Surrogate-model predictions

formula; case; method; remark; E_C − ε(-1/-3) [eV]
β-Si3N4; magnesium substituting for silicon paired with tellurium at a nitrogen site; ML-predicted HSE06; shallow levels aren't counted; 0.1